Properties predicted by machine learning for known or invented materials (not first-principles results)

formula	symmetry	case	theory	lattice component of thermal diffusivity [mm²/s]
MoZrO3	#62	at 300 K	ML-DFT (r2SCAN)	2.6
Ca4GeSn	R-3m	at 300 K	ML-DFT (r2SCAN)	3.0
Ca3Te4As8Ir6	#166	at 300 K	ML-DFT (r2SCAN)	1.9
Zr2GaAgTeSe3O2	#1	at 300 K	ML-r2SCAN+rVV10	0.9
Li2AlBS4	#82	at 300 K	ML-DFT (r2SCAN)	8
Cd3Se2S	#9	at 300 K	ML-r2SCAN+rVV10	3.5
LiCa5Ga3As6	#14	at 300 K	ML-r2SCAN+rVV10	1.2
CdVO4	#109	at 300 K	ML-DFT (r2SCAN)	0.8
Ba6Hf2AlCuP8	#55	at 300 K	ML-DFT (r2SCAN)	1.3
Mg7Hg4Zn4SnS16	#82	at 300 K	ML-DFT (r2SCAN)	0.7
Zn3Cr4FeCu8O16	#139	at 300 K	ML-r2SCAN+U	5
BaBiF5	#2	at 300 K	ML-DFT (r2SCAN)	0.5
α-hafnium tungstate	-	at 300 K	ML-r2SCAN+rVV10	0.7
GaAsSe	#62	at 300 K	ML-r2SCAN+rVV10	5
CsHf4Ta2N9	#2	at 300 K	ML-DFT (r2SCAN)	2.5
Mg5Ga6O14	#51	at 300 K	ML-DFT (r2SCAN)	4
CuGa3P2Se2	P42/nmc	at 300 K	ML-DFT (r2SCAN)	6
MgGaBTe2S2	#88	at 300 K	ML-r2SCAN+rVV10	2.8
SrNiP4O12	#15	at 300 K	ML-r2SCAN+U	0.8
Cs2PtF4	P4/mmm	at 300 K	ML-r2SCAN+rVV10	0.6
Ag3HSe2O8	P-1	at 300 K	ML-DFT (r2SCAN)	0.33
ZnLa2S4	Fd-3m	at 300 K	ML-DFT (r2SCAN)	1.7
YTm7Cu8Te16	#4	at 300 K	ML-DFT (r2SCAN)	0.7
Ca6Sn3Ge6Se12S5	#2	at 300 K	ML-r2SCAN+rVV10	0.6
ScOI	P4/nmm	at 300 K	ML-r2SCAN+rVV10	3.7
MgBe4Se5	#156	at 300 K	ML-DFT (r2SCAN)	15
V4Cu5Au5S12O12	Pnnm	at 300 K	ML-r2SCAN+U	0.9
Mg2SeS	#160	at 300 K	ML-DFT (r2SCAN)	13
C8H4CaN4NiSb4	#131	at 300 K	ML-r2SCAN+rVV10	1.2
neodymium tantalate	#141	at 300 K	ML-DFT (r2SCAN)	4
K4Co3I10	#2	at 300 K	ML-r2SCAN+U	0.28
MnCr4O8	#12	at 300 K	ML-r2SCAN+U	7